# Learned estimates of DFT results for possibly hypothetical materials (not calculations)

We ran ML-r2SCAN+U on Ba3CrTi2O9 (Pnma) and found that its effective mass (holes) is 5.0 m_e.